Predictions of a model fitted to DFT for materials that may not exist (not first-principles results).

Within ML-r²SCAN, Al4COZr [Imma, orthorhombic] is found to have a formation energy per atom of -0.9 eV atom⁻¹. Within ML-r²SCAN, 76.1SiO2-8.7B2O3-15.2SrO glass (mol%) (remark: a learned potential made the glass) is found to have a static relative permittivity εr of 5.2. AlCsMgS3 [C2/m, monoclinic] was studied in ML-r²SCAN+rVV10, where its formation energy per atom equals -1.5 eV atom⁻¹. a solid solution of gallium in gold at a temperature of 550 K was studied in ML-r²SCAN, where its free energy of grain boundary segregation equals -0.3 eV. the AlxGa1−xSb (x = 0.875)–InxAl1−xAs (x = 0.875) heterointerface, pseudomorphic on In0.25Ga0.75Sb(001) was studied in ML-HSE06 + SOC (remark: this method failed a lab check), where its VBO (first layer relative to the second layer) equals 0.1 eV. Within ML-r²SCAN+rVV10 with HSE06 band edges, cubic perovskite-structured KMgF3(110) with a Cu3Au(111) overlayer is found to have a ΦBn of 3.7 eV. Rb3H9IrRh [Cm] was studied in ML-HSE, where its estimated energy band gap equals 3.3 eV. a two-layer GaSiSe3 slab was studied in ML-r²SCAN+rVV10 (remark: this method failed a lab check), where its interfacial work of separation equals 0.26 J m-2. Within ML-r²SCAN, the (13-1) surface of Ti5In11 [C2/m] is found to have a surface formation energy of 1.0 J m-2. Ir migration by the interstitial mechanism in NbIrSi [P-62m] (path: the easiest) was studied in ML-r²SCAN on a learned potential's paths, where its Em equals 1.1 eV. Al54N22H14Y10 glass (density 2.765 g/cm³) was studied in ML-r²SCAN (remark: a learned potential made the glass), where its static relative permittivity εr equals 14. C7NbZr2 [I4/mmm, tetragonal] was studied in ML-r²SCAN+rVV10, where its bulk modulus K equals 221 GPa. Within ML-r²SCAN on a learned potential's paths, V(B) migration in B2Ni [P6/mmm, hexagonal] (path: the easiest) is found to have an Em of 0.9 eV. Within ML-r²SCAN+rVV10, 44.9In2O3-31.9WO3-23.2GeO2 glass (mol%) (remark: a learned potential made the glass) is found to have a mass density of 6.5 g/cm³. Within ML-r²SCAN, the (010) surface of HfMgO3 [Pnma, orthorhombic] (from the bulk band edges) is found to have a valence band maximum below the vacuum level of 6.0 eV. Ag2CsPSe4 [I222, orthorhombic] was studied in ML-HSE, where its estimated energy band gap equals 1.5 eV. The (001) surface of BiSSe4 [P2/m, monoclinic] was studied in ML-RPBE, where its ΔE_ads(OH) at the RPBE level equals 1.1 eV. Within ML-DD-RSH-CAM, Fe(Zn) in CsSe3TbZn [Cmcm, orthorhombic] (remark: further charges may be stable; 4f levels left out) is found to have a (0/-1) level relative to the valence band maximum of 2.7 eV. CoPt(101) covered by MnAl(201) was studied in ML-r²SCAN+rVV10 (remark: this method failed a lab check), where its separation work equals 4.0 J m-2. Within ML-r²SCAN, CdLaMg [Pnma, orthorhombic] is found to have an intrinsic resistivity at 300 K of 85 μΩ·cm. C15H16INO3 [P21, monoclinic] (temp. 300 K) was studied in ML-r²SCAN, where its κL (isotopically pure) equals 1.1 W m-1 K-1. 65.8HfO2-20.1Ta2O5-12.1P2O5-2Sc2O3 glass (mol%) was studied in ML-r²SCAN (remark: a learned potential made the glass), where its static relative permittivity εr equals 14. the Tm2O3/3C-SiC interface was studied in ML-r²SCAN with hybrid band edges (remark: a learned potential made the glass; this method failed a lab check; 4f levels left out), where its CBO (insulator relative to the semiconductor) equals 2.8 eV. Within ML-r²SCAN with HSE06 band edges, H(i) in LaO4V [P21/c, monoclinic] (remark: further charges may be stable) is found to have a (0/-1) level relative to the valence band maximum of 4.6 eV. Within ML-r²SCAN+rVV10, Hf0.63La0.29Si0.08O0.554N0.867 glass (remark: a learned potential made the glass) is found to have an elastic modulus of 125 GPa. 45.1Bi2O3-18.9La2O3-36.1BaO glass (mol%) was studied in ML-r²SCAN+rVV10 (remark: a learned potential made the glass), where its mass density equals 6.9 g/cm³. AgGa3Zr2 [Cmmm, orthorhombic] was studied in ML-r²SCAN, where its plasma energy ħω_p equals 4.0 eV. Within ML-r²SCAN with HSE06 band edges, Mg on Li's site in Li2Mg22N7F25 [P4/mmm] (remark: further charges may be stable) is found to have a (0/-1) level relative to the valence band maximum of 4.6 eV. MoO6PRh [P21/c, monoclinic] was studied in ML-r²SCAN, where its effective mass of electrons equals 3 m₀. B2Cr5GeTa2 [P4/mbm, tetragonal] was studied in ML-r²SCAN, where its G-modulus equals 148 GPa. Within ML-r²SCAN+rVV10 with HSE06 band edges, Fm-3m KF(100) on Fm-3m PbSe(111) is found to have a VBO (film relative to the substrate) of -4.5 eV. O48OsPb15V16 [P1, triclinic] was studied in ML-r²SCAN, where its estimated energy band gap equals 0.4 eV.